Properties predicted by machine learning for known or invented materials (not simulated directly):

Nb2Te4O13 in P-1, point defect V(O)
functional: ML-HSE06
remark: further charges may be stable
(+/0) donor level above the valence band: 2.71 eV

Sr2CoC4 in P-1, Sr vacancy
functional: ML-HSE06
remark: further charges may be stable
(+/0) donor level above the valence band: 0.19 eV

CsSm(CO3)2 in C2/c, point defect Hf(Sm)
functional: ML-r2SCAN with HSE06 band edges
remark: further charges may be stable; 4f levels left out
(+/0) donor level above the valence band: 4.89 eV

HoSbO4 in I4_1/amd, point defect Se(Sb)
functional: ML-DD-RSH-CAM
remark: further charges may be stable; 4f levels left out
(+/0) donor level above the valence band: 4.67 eV